# Estimates from a network trained on simulations for possibly hypothetical materials (not simulated directly)

When Au5Co2La4 (P2/m) is calculated with ML-DFT (r2SCAN), the first (lowest) plasmon energy is 11.3 eV.